| Formula | Space group | Theory | Incompressibility [GPa] |
|---|---|---|---|
| Tb3In2Cu2Sn2 | I4/mmm | ML-DFT (r2SCAN) | 75 |
| (Cl2H5)4(As4O12) | P-1 | ML-r2SCAN+rVV10 | 15.8 |